Estimates, from a fitted model

Columns: ML-estimated c-axis lattice constant [Å]; ML-estimated highest phonon frequency [cm-1]; ML-estimated bulk modulus B [GPa]; ML-estimated melting point [kelvin]
Li0.83Ag0.17GaSe2 [#122] is 11.15, 367, 43, 1100
MnPr3P5 [P63/mcm] is 7.60, 373, 90, 1700
Co4Gd8O21Pb5 [I4/m] is 6.88, 645, 120, 1800
Zn3BN3 [#123] is 9.79, 1644, 120, 1400
LaMn3Ga2 [P6/mmm] is 4.701, 264, 77, 1400
Os0.9Ru0.1 [#194] is 5.10, 230, 400, 3100
K0.51Ti3.49Fe0.88O8 [#87] is 7.85, 838, 160, 1700
NiMo5.25W0.75Se8 [#148] is 12.51, 336, 80, 1500
CsGe3 [#119] is 10.78, 272, 24, 780
Cs3DyP2S8 [#164] is 10.05, 603, 19, 1200
Mg2GeSb2 [#135] is 9.10, 258, 44, 990
Mn0.9Co0.1Sb2O4 [#135] is 6.40, 713, 48, 1100
MoSi [#187] is 5.41, 415, 220, 2300
Hg1.02Ba2Ca2Cu2.98O8.13 [#123] is 14.64, 613, 90, 1500
LiHgAsO4 [#113] is 7.17, 857, 74, 1000
Sr9Sb5O5 [#85] is 9.16, 422, 47, 1600
CeAl2Si2 [P-3m1] is 6.81, 415, 78, 1500
RbW3F9 [#147] is 8.02, 574, 44, 960
KEuTaLiO5 [#129] is 8.64, 844, 90, 1700
NaGaSe2 [#166] is 15.47, 252, 36, 1000
Ca2ZnO2F2 [I4/mmm] is 15.35, 591, 100, 1700
Li2Ge2Er [#139] is 10.29, 393, 61, 1400
Cu4Pb [P42/m] is 5.19, 218, 100, 1000
Cs0.2Rb2.8AuO [#194] is 8.87, 260, 18, 780